- Sb<sub>2</sub>F<sub>7</sub> [P2<sub>1</sub>/m], H<sub>i</sub>: ML-r²SCAN+rVV10, against HSE06's band edges depth ΔE of the deepest defect level from the closer of E<sub>c</sub> and E<sub>v</sub> 2.23 eV
- LiGa<sub>2</sub>ZrTa<sub>3</sub>O<sub>13</sub> [P2<sub>1</sub>], Si<sub>i</sub>: ML-r²SCAN, against HSE06's band edges depth ΔE of the deepest defect level from the closer of E<sub>c</sub> and E<sub>v</sub> 1.14 eV
- InAl<sub>3</sub>Sb<sub>4</sub> [P-43m], Hf<sub>Al</sub>: ML-r²SCAN+rVV10, against HSE06's band edges depth ΔE of the deepest defect level from the closer of E<sub>c</sub> and E<sub>v</sub> 0.440 eV
- zinc(II) oxide [Fm-3m], F<sub>i</sub>: ML-r²SCAN, against HSE06's band edges depth ΔE of the deepest defect level from the closer of E<sub>c</sub> and E<sub>v</sub> 0.69 eV
- MgGeO3 [Cmcm], interstitial F: ML-r²SCAN, against HSE06's band edges depth ΔE of the deepest defect level from the closer of E<sub>c</sub> and E<sub>v</sub> 1.82 eV
- Mg<sub>2</sub>CdSe<sub>3</sub> [Cc], I<sub>i</sub>: ML-r²SCAN+rVV10, against HSE06's band edges depth ΔE of the deepest defect level from the closer of E<sub>c</sub> and E<sub>v</sub> 1.09 eV
- tricalcium silicate [P6<sub>3</sub>mc], H<sub>i</sub>: ML-r²SCAN, against HSE06's band edges depth ΔE of the deepest defect level from the closer of E<sub>c</sub> and E<sub>v</sub> 1.43 eV
- Ga<sub>7</sub>AlO<sub>12</sub> [P-1], Te<sub>i</sub>: ML-r²SCAN, against HSE06's band edges depth ΔE of the deepest defect level from the closer of E<sub>c</sub> and E<sub>v</sub> 1.86 eV
- SnGe<sub>2</sub>O<sub>6</sub> [C2/c], Cu<sub>i</sub>: ML-r²SCAN, against HSE06's band edges depth ΔE of the deepest defect level from the closer of E<sub>c</sub> and E<sub>v</sub> 1.53 eV
- Fr<sub>4</sub>SeCl<sub>2</sub> [I4<sub>1</sub>/amd], Va<sub>Fr</sub>: ML-r²SCAN+rVV10, against HSE06's band edges depth ΔE of the deepest defect level from the closer of E<sub>c</sub> and E<sub>v</sub> 0.76 eV
- Hf2GeTiO8 [I-4], interstitial Al: ML-r²SCAN, against HSE06's band edges depth ΔE of the deepest defect level from the closer of E<sub>c</sub> and E<sub>v</sub> 1.45 eV
- magnesium peroxide [P-3m1], Ti<sub>Mg</sub>: ML-r²SCAN+rVV10, against HSE06's band edges depth ΔE of the deepest defect level from the closer of E<sub>c</sub> and E<sub>v</sub> 2.43 eV
- Ag<sub>2</sub>HgGeTe<sub>2</sub>S<sub>2</sub> [C2], O<sub>i</sub>: ML-r²SCAN+rVV10, against HSE06's band edges depth ΔE of the deepest defect level from the closer of E<sub>c</sub> and E<sub>v</sub> 0.234 eV
- La<sub>3</sub>SnO<sub>6</sub> [R-3], H<sub>i</sub>: ML-r²SCAN, against HSE06's band edges depth ΔE of the deepest defect level from the closer of E<sub>c</sub> and E<sub>v</sub> 1.52 eV
- In3ScO6 [P21], interstitial Fe: ML-r²SCAN, against HSE06's band edges depth ΔE of the deepest defect level from the closer of E<sub>c</sub> and E<sub>v</sub> 1.35 eV
- Ga<sub>4</sub>TiO<sub>8</sub> [C2/m], Cl<sub>i</sub>: ML-r²SCAN, against HSE06's band edges depth ΔE of the deepest defect level from the closer of E<sub>c</sub> and E<sub>v</sub> 1.92 eV
- Sr<sub>2</sub>HfO<sub>4</sub> [P4<sub>2</sub>/ncm], W<sub>Hf</sub>: ML-r²SCAN, against HSE06's band edges depth ΔE of the deepest defect level from the closer of E<sub>c</sub> and E<sub>v</sub> 2.04 eV
- InSiAs [Cmc21], interstitial H: ML-r²SCAN+rVV10, against HSE06's band edges depth ΔE of the deepest defect level from the closer of E<sub>c</sub> and E<sub>v</sub> 0.361 eV
- MgSb2O4 [P42/mbc], Sn on Sb's site: ML-r²SCAN, against HSE06's band edges depth ΔE of the deepest defect level from the closer of E<sub>c</sub> and E<sub>v</sub> 1.52 eV
- hexagonal I<sub>8</sub>Mg<sub>3</sub>Os [#186], copper substitutional on magnesium: ML-r²SCAN+rVV10, against HSE06's band edges depth ΔE of the deepest defect level from the closer of E<sub>c</sub> and E<sub>v</sub> 1.17 eV
- Zr<sub>3</sub>GeO<sub>8</sub> [P-1], Cl<sub>i</sub>: ML-r²SCAN, against HSE06's band edges depth ΔE of the deepest defect level from the closer of E<sub>c</sub> and E<sub>v</sub> 2.25 eV
- SiS2 [I-42d], Ta on Si's site: ML-r²SCAN, against HSE06's band edges depth ΔE of the deepest defect level from the closer of E<sub>c</sub> and E<sub>v</sub> 1.72 eV
- BiAl3Sb4 [P-43m], Ag on Al's site: ML-r²SCAN, against HSE06's band edges depth ΔE of the deepest defect level from the closer of E<sub>c</sub> and E<sub>v</sub> 0.317 eV
- platinum(IV) oxide [P-3m1], Sb<sub>Pt</sub>: ML-r²SCAN+rVV10, against HSE06's band edges depth ΔE of the deepest defect level from the closer of E<sub>c</sub> and E<sub>v</sub> 0.54 eV